Estimated by a model fitted to DFT

Within ML-predicted r2SCAN+rVV10, Fm-3m NbN(100) on Im-3m Cr(100) is found to have a work of separation of 1.86 J/m².
Within ML-predicted r2SCAN+rVV10, SrPd5(11-21)/Mo(111) is found to have a work of separation of 3.65 J/m².
Mg-terminated MgB2(0001) covered by Ir(111) was studied in ML-predicted r2SCAN+rVV10 (remark: this method has passed no lab check, and failed one on pairs that react), where its work of separation equals 3.88 J/m².
Pnma TiB(101) on P63/mmc La(0001) was studied in ML-predicted r2SCAN+rVV10, where its work of separation equals 2.86 J/m².
Within ML-predicted r2SCAN+rVV10, Ho(0001)/TiW(110) [bcc (110)] is found to have a work of separation of 3.31 J/m².
Within ML-predicted r2SCAN+rVV10, MoSi2(110) covered by Cu3Au(111) (remark: this method has passed no lab check, and failed one on pairs that react) is found to have a work of separation of 3.12 J/m².
Within ML-predicted r2SCAN+rVV10, Ni3S2(21-31)/SrPd5(0001) is found to have a work of separation of 2.19 J/m².
ZrB2(10-11)/HfH2(101) was studied in ML-predicted r2SCAN+rVV10, where its work of separation equals 3.15 J/m².
Within ML-predicted r2SCAN+rVV10, TiRe(100)/VTc(110) is found to have a work of separation of 5.94 J/m².
Within ML-predicted r2SCAN+rVV10, Fm-3m Cu(100) on P-3m1 HfS2(0001) (remark: this method failed a lab check: work of separation) is found to have a work of separation of 1.02 J/m².
Within ML-predicted r2SCAN+rVV10, NiMnSb(111)/Ta2O5(100) (remark: this method failed a lab check: work of separation) is found to have a work of separation of 1.65 J/m².
P6/mmm ZrB2(10-11) on R-3m Bi2Te3(0001) was studied in ML-predicted r2SCAN+rVV10 (remark: this method failed a lab check: work of separation), where its work of separation equals 1.03 J/m².
KDyS2(10-14)/MoSe2(0001) was studied in ML-predicted r2SCAN+rVV10, where its work of separation equals 0.34 J/m².
RbAlF4(100)/hexagonal GaN(10-10) was studied in ML-predicted r2SCAN+rVV10, where its work of separation equals 0.9 J/m².
Within ML-predicted r2SCAN+rVV10, Fe4N(100)/ZrNi3(10-11) is found to have a work of separation of 5.23 J/m².
Within ML-predicted r2SCAN+rVV10, P2/c Lu2WO6(001) on Fm-3m LiBr(110) is found to have a work of separation of 1.14 J/m².
Within ML-predicted r2SCAN+rVV10, MoGe2(100)/LuPd(100) is found to have a work of separation of 3.55 J/m².
Within ML-predicted r2SCAN+rVV10, Pmmn Ag3Sn(100) on Pm-3m TiRe(111) is found to have a work of separation of 3.24 J/m².
Within ML-predicted r2SCAN+rVV10, Sb(0001)/TmTl(111) is found to have a work of separation of 1.64 J/m².
HfS2(0001)/As2Te3(001) was studied in ML-predicted r2SCAN+rVV10, where its work of separation equals 0.27 J/m².
NiAs(10-11)/MoB2(01-12) was studied in ML-predicted r2SCAN+rVV10, where its work of separation equals 3.29 J/m².
V(110)/TlBiTe2(10-14) was studied in ML-predicted r2SCAN+rVV10 (remark: this method failed a lab check: work of separation), where its work of separation equals 2.5 J/m².
Within ML-predicted r2SCAN+rVV10, ScTe(10-13)/Re(10-10) is found to have a work of separation of 3.01 J/m².
Within ML-predicted r2SCAN+rVV10, KBr(100)/HfPdSn(110) is found to have a work of separation of 0.54 J/m².